Rough figures, taken from calculations and perturbed at random.

Applied to hydrogen diffusing interstitially in rhombohedral YOF (singly positive), approximate HSE gives the migration barrier in the (0 0 1) plane as 1.0 eV.
The approximate r²SCAN value of the migration energy (E_m) for three-dimensional transport for silicon diffusing interstitially in fluorite-type CaF₂ (net charge +4) (remark: 8 of the search's elastic bands or relaxations gave no result, which could hide a lower path; r2SCAN's barrier changed by -0.53 eV from the smaller supercell to the larger, so it may not be converged in the cell's size; Not every hop of the path was converged in the final supercell; The lowest form's or the saddle's largest moves, in the smaller cell and then in HSE06, add up to over 0.8 Å, so HSE06's value is less sure) is 2.06 eV.
We consider lanthanum diffusing interstitially in tetragonal SrTiO₃ (triply positive) (remark: In r2SCAN a form with the displaced host atom further from the guest, or the host further rearranged, lies up to 0.8 eV below the lowest compact form), for which the approximate HSE migration energy (E_m) for three-dimensional transport is about 1.7 eV.
What does approximate HSE give for the migration barrier in the (0 0 1) plane of Sb migration by the interstitial mechanism in GaN (P63mc, wurtzite, charge -1) (remark: In r2SCAN a form with the displaced host atom further from the guest, or the host further rearranged, lies up to 0.3 eV below the lowest compact form)? about 2.31 eV.
The value we adopt for the approximate r²SCAN migration barrier along [0 1 1] of diffusion of the Au_Ti-V_Ti complex in C54 TiSi₂ is 4.61 eV.
